At the ML model of a dielectric-dependent hybrid with spin–orbit coupling level, the PbHfO3/SrHfO3 heterojunction grown on BaSnO3(001) (remark: this method failed a lab check) shows a conduction band offset E_c(SrHfO3) − E_c(PbHfO3) of 1.77 eV.
According to an ML model of a dielectric-dependent hybrid with spin–orbit coupling, LaGaO3/PbTiO3 on NaTa0.5Sb0.5O3(001) (remark: this method failed a lab check) has a conduction band offset E_c(PbTiO3) − E_c(LaGaO3) of -2.18 eV.
According to an ML model of a dielectric-dependent hybrid with spin–orbit coupling, the SrHfxSn1−xO3 (x = 0.75)/PbHfO3 heterojunction grown on NdGaO3(001) (remark: this method failed a lab check) has a conduction band offset E_c(PbHfO3) − E_c(SrHf0.75Sn0.25O3) of -2.12 eV.
At the ML model of a dielectric-dependent hybrid with spin–orbit coupling level, the KxAg1−xTaO3 (x = 0.5)/PbTiO3 heterojunction grown on KTaO3(001) (remark: this method failed a lab check) shows a conduction band offset E_c(PbTiO3) − E_c(K0.5Ag0.5TaO3) of -0.26 eV.
According to an ML model of a dielectric-dependent hybrid with spin–orbit coupling, the LaGaO3/BiYO3 heterojunction grown on LaAl0.75Y0.25O3(001) (remark: this method failed a lab check) has a conduction band offset E_c(BiYO3) − E_c(LaGaO3) of -0.80 eV.
According to an ML model of a dielectric-dependent hybrid with spin–orbit coupling, the LaYO3/Ba0.5Ca0.5Zr0.25Hf0.75O3 heterojunction grown on BiIn0.5Y0.5O3(001) (remark: this method failed a lab check) has a conduction band offset E_c(Ba0.5Ca0.5Zr0.25Hf0.75O3) − E_c(LaYO3) of -1.56 eV.
According to an ML model of a dielectric-dependent hybrid with spin–orbit coupling, Ba0.5Pb0.5ZrO3/Sr0.5Pb0.5ZrO3 on SrZrO3(001) (remark: this method failed a lab check) has a conduction band offset E_c(Sr0.5Pb0.5ZrO3) − E_c(Ba0.5Pb0.5ZrO3) of 0.28 eV.
At the ML model of a dielectric-dependent hybrid with spin–orbit coupling level, the KTaxNb1−xO3 (x = 0.5)/Ba0.5Sr0.5Sn0.75Ge0.25O3 heterojunction grown on LaGaO3(001) (remark: this method failed a lab check) shows a conduction band offset E_c(Ba0.5Sr0.5Sn0.75Ge0.25O3) − E_c(KTa0.5Nb0.5O3) of 0.09 eV.
At the ML model of a dielectric-dependent hybrid with spin–orbit coupling level, the La0.5Y0.5Al0.25Sc0.75O3/BiScO3 heterojunction grown on BaTiO3(001) (remark: this method failed a lab check) shows a conduction band offset E_c(BiScO3) − E_c(La0.5Y0.5Al0.25Sc0.75O3) of -1.89 eV.
According to an ML model of a dielectric-dependent hybrid with spin–orbit coupling, the PbSnO3/CaSnO3 heterojunction grown on Sr0.5Pb0.5HfO3(001) (remark: this method failed a lab check) has a conduction band offset E_c(CaSnO3) − E_c(PbSnO3) of 0.18 eV.
At the ML model of a dielectric-dependent hybrid with spin–orbit coupling level, SrZr0.5Sn0.5O3/AgNbO3 on GdScO3(001) (remark: this method failed a lab check) shows a conduction band offset E_c(AgNbO3) − E_c(SrZr0.5Sn0.5O3) of -3.14 eV.
According to an ML model of a dielectric-dependent hybrid with spin–orbit coupling, Ba0.5Sr0.5TiO3/Ca0.5Pb0.5Sn0.75Ge0.25O3 on La0.5Y0.5Ga0.25Sc0.75O3(001) (remark: this method failed a lab check) has a conduction band offset E_c(Ca0.5Pb0.5Sn0.75Ge0.25O3) − E_c(Ba0.5Sr0.5TiO3) of 0.28 eV.
At the ML model of a dielectric-dependent hybrid with spin–orbit coupling level, the β-Ga2O3/β-(AlxGa1−x)2O3 (x = 0.125) heterojunction grown on β-Al0.75Ga1.25O3(001) (remark: this method failed a lab check) shows a conduction band offset E_c(β-Al0.25Ga1.75O3) − E_c(β-Ga2O3) of 0.21 eV.
According to an ML model of a dielectric-dependent hybrid with spin–orbit coupling, β-Ga2O3/β-Al1.5In0.5O3 on β-Al0.25In0.25Ga1.5O3(010) (remark: this method failed a lab check) has a conduction band offset E_c(β-Al1.5In0.5O3) − E_c(β-Ga2O3) of 0.84 eV.
According to an ML model of a dielectric-dependent hybrid with spin–orbit coupling, the KTaxSb1−xO3 (x = 0.25)/SrTixGe1−xO3 (x = 0.75) heterojunction grown on AgNbO3(001) (remark: this method failed a lab check) has a conduction band offset E_c(SrTi0.75Ge0.25O3) − E_c(KTa0.25Sb0.75O3) of 1.11 eV.
According to an ML model of a dielectric-dependent hybrid with spin–orbit coupling, the β-(InxGa1−x)2O3 (x = 0.125)/β-(AlxIn1−x)2O3 (x = 0.75) heterojunction grown on β-In0.5Ga1.5O3(−201) (remark: this method failed a lab check) has a conduction band offset E_c(β-Al1.5In0.5O3) − E_c(β-In0.25Ga1.75O3) of 1.04 eV.
At the ML model of a dielectric-dependent hybrid with spin–orbit coupling level, β-In0.5Ga1.5O3/β-Al0.75Ga1.25O3 on β-Al0.5Ga1.5O3(010) (remark: this method failed a lab check) shows a conduction band offset E_c(β-Al0.75Ga1.25O3) − E_c(β-In0.5Ga1.5O3) of 1.35 eV.
According to an ML model of a dielectric-dependent hybrid with spin–orbit coupling, SrZrO3/BiAl0.5Y0.5O3 on K0.5Na0.5NbO3(001) (remark: this method failed a lab check) has a conduction band offset E_c(BiAl0.5Y0.5O3) − E_c(SrZrO3) of -1.35 eV.
At the ML model of a dielectric-dependent hybrid with spin–orbit coupling level, the BaHfxTi1−xO3 (x = 0.25)/LaAlxIn1−xO3 (x = 0.25) heterojunction grown on SrHfO3(001) (remark: this method failed a lab check) shows a conduction band offset E_c(LaAl0.25In0.75O3) − E_c(BaHf0.25Ti0.75O3) of 1.89 eV.
At the ML model of a dielectric-dependent hybrid with spin–orbit coupling level, the β-Al1.5In0.25Ga0.25O3/β-(AlxGa1−x)2O3 (x = 0.375) heterojunction grown on β-AlGaO3(−201) (remark: this method failed a lab check) shows a conduction band offset E_c(β-Al0.75Ga1.25O3) − E_c(β-Al1.5In0.25Ga0.25O3) of -0.38 eV.
According to an ML model of a dielectric-dependent hybrid with spin–orbit coupling, the KTaxNb1−xO3 (x = 0.5)/BiInxY1−xO3 (x = 0.5) heterojunction grown on LaInO3(001) (remark: this method failed a lab check) has a conduction band offset E_c(BiIn0.5Y0.5O3) − E_c(KTa0.5Nb0.5O3) of 1.21 eV.
According to an ML model of a dielectric-dependent hybrid with spin–orbit coupling, the β-(InxGa1−x)2O3 (x = 0.25)/β-(AlxGa1−x)2O3 (x = 0.125) heterojunction grown on β-Al0.75Ga1.25O3(001) (remark: this method failed a lab check) has a conduction band offset E_c(β-Al0.25Ga1.75O3) − E_c(β-In0.5Ga1.5O3) of 0.62 eV.
At the ML model of a dielectric-dependent hybrid with spin–orbit coupling level, the SrZrO3/KNbO3 heterojunction grown on YInO3(001) (remark: this method failed a lab check) shows a conduction band offset E_c(KNbO3) − E_c(SrZrO3) of -2.50 eV.
According to an ML model of a dielectric-dependent hybrid with spin–orbit coupling, Sr0.5Pb0.5Hf0.5Sn0.5O3/KTaO3 on BiAl0.75Ga0.25O3(001) (remark: this method failed a lab check) has a conduction band offset E_c(KTaO3) − E_c(Sr0.5Pb0.5Hf0.5Sn0.5O3) of -1.33 eV.